# A fitted model's guesses for possibly hypothetical materials (not calculations)

ML-r²SCAN, of the electrons alone, at long wavelengths run on Fe1 Mg1 P7 (#1) finished: refractive index (RI) = 3.97
ML-r²SCAN+U and HSE06 run on Gd2 Ni1 O4 (#139) finished: refractive index (RI) = 2.15
ML-DFT-HSE06 run on Cl18 Lu1 P6 (#148) finished: refractive index (RI) = 1.83
ML-DFT-r2SCAN run on Ba1 O8 P2 Pd1 (#148) finished: refractive index (RI) = 2.10
ML-DFT-HSE06 run on Cu2CaO3 (Pmmn) finished: refractive index (RI) = 2.16
ML-DFT-HSE06 run on O9 Sc1 Ta3 (#11) finished: refractive index (RI) = 2.13
ML-r²SCAN, of the electrons alone, at long wavelengths run on ZnTa2O6 (Cm) finished: refractive index (RI) = 2.19
ML-DFT-HSE06 run on BaP4Te2 (Pnma) finished: refractive index (RI) = 3.07
ML-r²SCAN, of the electrons alone, at long wavelengths run on Bi1 K3 S6 Y2 (#12) finished: refractive index (RI) = 2.27
ML-r²SCAN and r²SCAN+rVV10 run on F1 O2 (#44) finished: refractive index (RI) = 1.546
ML-DFT-r2SCAN run on Be2 C2 Si1 (#115) finished: refractive index (RI) = 2.71
ML-r²SCAN, of the electrons alone, at long wavelengths run on NaZn2InSe4 (C2/m) finished: refractive index (RI) = 2.55
ML-PBEsol+U, of the electrons alone, at long wavelengths run on Cu16 O31 (#8) finished: refractive index (RI) = 3.57
ML-DFT-HSE06 run on Nb3VGa4O16 (Pnma) finished: refractive index (RI) = 2.15
ML-DFT-HSE06 run on Li2 Se2 Si1 Sr1 Te2 (#5) finished: refractive index (RI) = 2.35
ML-r²SCAN and r²SCAN+rVV10 run on Ge4 Sc4 Se5 Te5 (#147) finished: refractive index (RI) = 3.54
ML-DFT-HSE06 run on As2 Mn2 O3 Se2 (#139) finished: refractive index (RI) = 2.88
ML-DFT-HSE06 run on I2 O8 Pb1 Tl2 (#166) finished: refractive index (RI) = 2.01
ML-r²SCAN, of the electrons alone, at long wavelengths run on Au1 Fe2 Na1 O4 (#164) finished: refractive index (RI) = 2.72
ML-DFT-HSE06 run on Cu1 Fe2 O14 P4 (#14) finished: refractive index (RI) = 1.74
ML-r²SCAN, of the electrons alone, at long wavelengths run on Bi1 In2 O6 Sc1 (#146) finished: refractive index (RI) = 2.25
ML-r²SCAN, of the electrons alone, at long wavelengths run on Bi2 Pb3 Te6 (#70) finished: refractive index (RI) = 5.04
ML-DFT-HSE06 run on In3SbS3 (Pmn21) finished: refractive index (RI) = 2.68
ML-r²SCAN, of the electrons alone, at long wavelengths run on Au1 Mg1 O4 Sc2 (#164) finished: refractive index (RI) = 2.50
ML-HSE06, on the structure from r²SCAN+U, of the electrons alone, at long wavelengths run on O5 V2 (#164) finished: refractive index (RI) = 2.22
ML-r²SCAN, of the electrons alone, at long wavelengths run on Al2 N4 Sr1 Ti1 (#152) finished: refractive index (RI) = 2.32
ML-r²SCAN and r²SCAN+rVV10 run on ordered AlSb0.5As0.5 (#19) finished: refractive index (RI) = 3.07
ML-DFT-HSE06 run on Nd6Th2FeSe14 (C2/c) finished: refractive index (RI) = 2.76
ML-r²SCAN, of the electrons alone, at long wavelengths run on Lu3 O3 Se1 (#148) finished: refractive index (RI) = 2.69
ML-DFT-HSE06 run on Ti3O2(YO3) (Pbam) finished: refractive index (RI) = 2.91
ML-DFT-HSE06 run on Cs1 P2 Sc1 Se6 (#198) finished: refractive index (RI) = 2.27
ML-DFT-HSE06 run on Bi3 Lu1 O6 (#2) finished: refractive index (RI) = 2.24